Formula & Space group & System & Functional & Remark & Formation energy (E$_{F}$ = E$_{g}$/2) [eV] \\
\hline
Zn2Ag12Te3S17 & Ima2 & Eu on Ag's site, in the growth that favours it most & ML-r²SCAN+rVV10 with HSE06 band edges & further charges may be stable & 0.94 \\